Estimated by a model fitted to DFT

compound	theory	remark	work of separation [J m⁻²]
Fd-3m TiW(110) [bcc (110)] on Fm-3m NaCl(110)	estimated r2SCAN+rVV10	this method failed a lab check: work of separation	0.6
TiH2(101) (I4/mmm) on top of MgPd(100) (Pm-3m)	estimated r2SCAN+rVV10	-	2.4